Estimated by a model fitted to DFT

compound & space group & system & functional & complex binding energy for (B_Hf–N_i)¹⁺ formed from B_Hf¹⁻ + N_i²⁺ (energy released on pairing) [eV] \\
\hline
monoclinic HfO2 & P21/c & (B_Hf + N_i) complex & surrogate HSE06 & 2.75 \\